Machine-learning estimates

| compound | method | remark | work of separation per unit area [J m⁻²] |
|---|---|---|---|
| P41212 Ti5Si4(101) on Fm-3m SrF2(110) | ML-r²SCAN+rVV10 | this method failed a lab check | 0.9 |
| Pm-3m YZn(110)/P4/mmm Ba2Nb5O9(001) interface | ML-r²SCAN+rVV10 | this method failed a lab check | 1.9 |
| I41/a SrMoO4(101)/P-4m2 Si3Ge(210) [diamond structure (310)] interface | ML-r²SCAN+rVV10 | this method failed a lab check | 0.8 |
| Pm-3m HfRu(110)/P4/nmm TmOI(001) interface | ML-r²SCAN+rVV10 | this method failed a lab check | 0.5 |
| P42/mnm TaO2(100)/Fm-3m TiN(100) interface, fit 2 | ML-r²SCAN+rVV10 | this method failed a lab check | 1.5 |
| P-3m1 Pr2O2Se(0001)/P4/mbm Hf3Ge2(100) interface | ML-r²SCAN+rVV10 | this method failed a lab check | 1.9 |
| P42/mnm MoO2(100)/Fm-3m NaI(110) interface | ML-r²SCAN+rVV10 | this method failed a lab check | 0.4 |
| Im-3m Ta(110)/Fm-3m CoSi2(111) interface | ML-r²SCAN+rVV10 | this method failed a lab check | 4.4 |